These calculated values have been blurred a little, so none is exact

When the first-neighbour pair formed by B on the Ge sublattice and a single C atom replacing Ge in diamond-cubic Ge is calculated with approximate HSE06, the binding energy associated with B_Ge(-1) + C_Ge(0) → B_Ge–C_Ge(-1) is -0.25 eV.
We ran approximate HSE06 on Ga substituting for Al and Ga occupying one Al site on neighbouring sites in θ-Al2O3 (C2/m) (remark: some electrons of Ga_Al–Ga_Al(-2) may be the host's own; the host may rearrange around Ga_Al–Ga_Al(-2)) and found that its association energy for Ga_Al(0) + Ga_Al(0) + 2 e⁻ → Ga_Al–Ga_Al(-2) is 0.05 eV.
When the nearest-neighbour configuration of a single O vacancy and the C-on-O substitution in β-Ga2O3 is calculated with approximate HSE06, the binding energy with the Fermi level at mid-gap is -0.11 eV.
We ran approximate HSE06 on a complex of titanium in place of one aluminum atom and substitutional yttrium on the aluminum sublattice in w-AlN and found that its binding energy (positive if they attract) (Ti_Al(-1) + Y_Al(0) → Ti_Al–Y_Al(-1)) is 0.02 eV.
When a nearest-neighbor pair of Na at a Cd site and a Cl atom occupying a Te site in zinc-blende CdTe is calculated with approximate HSE06, the binding energy for E_F pinned at the valence band's top is 0.59 eV.
When the C_N substitutional defect paired with B on the Si sublattice at nearest-neighbour distance in beta-Si3N4 is calculated with approximate HSE06, the binding energy in the neutral charge state is 1.36 eV.
When the Li_Ga-Sc_Ga complex in wurtzite GaN (P63mc) is calculated with approximate HSE06, the fixed-charge binding energy for Li_Ga(0) + Sc_Ga(0) → Li_Ga–Sc_Ga(0) is 0.21 eV.
When the Nb_Ti-V_O complex in anatase TiO2 is calculated with approximate HSE06, the binding energy (Fermi level at the host's own trapped hole's level) is -0.47 eV.
We ran approximate HSE06 on substitutional C on the As sublattice next to Si replacing a B atom in cubic BAs and found that its charge-neutral pair binding energy is 3.78 eV.
When Al on Hf's site next to Ga on Hf's site in Hf0.5Zr0.5O2 in hafnia's polar orthorhombic form, with Hf and Zr in alternate (001) planes is calculated with approximate HSE06 (remark: some electrons of Al_Hf–Ga_Hf(-4) may be the host's own; Al_Hf–Ga_Hf(-4) may not be converged; some electrons of Ga_Hf(-3) may be the host's own; the host may rearrange around Ga_Hf(-3)), the complex binding energy for total charge -4 is -0.02 eV.
We ran approximate HSE06 on a C atom occupying a N site next to the N vacancy in BN (F-43m) (remark: C_N–v_N can rearrange into a lower defect; v_N can rearrange into a lower defect) and found that its energy lowering upon pairing, C_N(-1) + v_N(0) → C_N–v_N(-1) is 0.65 eV.
When substitutional C on the O site immediately neighbouring one Zn atom in place of a host In atom in bixbyite In2O3 (Ia-3) is calculated with approximate HSE06, the binding energy evaluated at the conduction band's bottom is 1.71 eV.
We ran approximate HSE06 on the first-neighbour pair formed by N occupying one S site and a single N atom replacing S in 2H-MoS2 (P63/mmc) (remark: N_S–N_S(-2) has its parts in two layers) and found that its binding energy (positive if they attract) (N_S(-1) + N_S(-1) → N_S–N_S(-2)) is -0.79 eV.
We ran approximate HSE06 on the N-on-O substitution adjacent to a single Y atom replacing Hf in monoclinic HfO2 (remark: the host may rearrange around N_O–Y_Hf(+5); N_O–Y_Hf(+5) may not be converged; the host may rearrange around N_O(+6); N_O(+6) may not be converged; the host may rearrange around Y_Hf(+1)) and found that its Fermi-level-dependent binding energy at the host's own trapped hole's level is 1.31 eV.
We ran approximate HSE06 on a nearest-neighbor pair of a Se_P substitution and an oxygen atom occupying a phosphorus site in zinc-blende InP (remark: the host may rearrange around O_P–Se_P(0)) and found that its Fermi-level-dependent binding energy at the conduction band's bottom is 0.26 eV.
We ran approximate HSE06 on one C atom in place of a host Si atom and a single Si vacancy side by side in 3C-SiC (remark: C_Si–v_Si can rearrange into a lower defect; v_Si can rearrange into a lower defect) and found that its neutral-state association energy is 0.31 eV.
We ran approximate HSE06 on the nearest-neighbour configuration of one C atom in place of a host Si atom and an extra Li atom between lattice sites in low quartz (SiO2) (remark: C_Si–Li_i can rearrange into a lower defect) and found that its association energy for C_Si(0) + Li_i(+1) → C_Si–Li_i(+1) is -0.05 eV.
When the In_Sn substitutional defect and In on the Sn sublattice side by side in litharge-type SnO is calculated with approximate HSE06, the binding energy at E_F = the conduction band's bottom is -0.17 eV.
When Sr occupying one La site and Hf occupying one Al site side by side in rhombohedral LaAlO3 (R-3c) is calculated with approximate HSE06, the complex binding energy for total charge 0 is 0.34 eV.
We ran approximate HSE06 on the nearest-neighbour pair of one F atom in an interstitial position and a single Y atom replacing Zr in monoclinic ZrO2 (remark: Y_Zr–F_i can rearrange into a lower defect; F_i can rearrange into a lower defect) and found that its fixed-charge binding energy (q = -2) is 0.09 eV.
When F on O's site next to a vacancy of O in A-La2O3 is calculated with approximate HSE06 (remark: a level of v_O(-1) may be missing), the complex binding energy, F_O(-1) + v_O(-1) → F_O–v_O(-2) is 0.46 eV.
When the V_F defect directly beside the H_i defect in fluorite CaF2 is calculated with approximate HSE06 (remark: the atom fills the vacancy), the binding energy (positive if they attract) (between neutral defects) is 4.19 eV.
We ran approximate HSE06 on the H_i defect directly beside the Te vacancy in zinc-blende ZnTe (remark: the host may rearrange around v_Te–H_i(-1); v_Te–H_i can rearrange into a lower defect; v_Te can rearrange into a lower defect) and found that its pair binding energy (v_Te(0) + H_i(-1) → v_Te–H_i(-1)) is 1.62 eV.
We ran approximate HSE06 on a complex of tantalum in place of one tin atom and zinc at a tin site in rutile SnO2 (P42/mnm) and found that its binding energy (positive if they attract) (Ta_Sn(+1) + Zn_Sn(-2) → Ta_Sn–Zn_Sn(-1)) is 1.49 eV.